| crystal | space group | system | method | remark | result |
|---|---|---|---|---|---|
| amorphous Si54B28P18 oxide | - | - | ML-r²SCAN with HSE06's shift | a learned potential made the glass; this method failed a lab check | estimated optical gap E_opt from Tauc extrapolation 7.91 eV |
| Ni6Zn2Al | Immm, #71 | - | ML-r2SCAN meta-GGA | - | plasma energy ħω_p 3.78 eV |
| Lu2Se3 | R-3m, #166 | (10-17) surface, from the bulk band edges | ML-HSE06 hybrid DFT | - | ionization potential 6.07 eV |
| Pnma CaZrO3 (010)/F-43m HoAuSn (110) interface, lattice match 2 | - | - | ML-r²SCAN+rVV10 | this method failed a lab check | separation work 1.53 J m⁻² |
| MgGaAlSiN4 | P-1, #2 | - | ML-r2SCAN meta-GGA | - | optical dielectric constant calculated with r2SCAN 4.44 |
| GGG (Gd3Ga5O12) | - | - | ML-r²SCANh | - | ion-clamped dielectric constant 3.78 |
| monolayer MoSe2 contacted by Rh (100) | - | - | ML-r²SCAN+rVV10 | - | W_ad (unrelaxed) 1.55 J m⁻² |
| Re(0001) on HfO2(100) (polar orthorhombic hafnia structure) | - | - | ML-r²SCAN+rVV10 with HSE06 band edges | - | Schottky barrier to the conduction band 2.09 eV |
| Ag4PtW31 | I4/mcm, #140 | (112) surface | ML-r2SCAN meta-GGA | - | work function φ 4.41 eV |
| Cu7N12S9Cl7 | Fddd, #70 | - | ML-r2SCAN meta-GGA | - | hole eff. mass 5.9 m_0 |
| Co3Ni12Ga | P4/mmm, #123 | - | ML-r2SCAN meta-GGA | - | plasma energy ħω_p 5.20 eV |
| HfO2 | P21/c | interstitial Hf, in the growth that favours it most | ML-r²SCAN with HSE06 band edges | further charges may be stable | midgap formation energy 1.03 eV |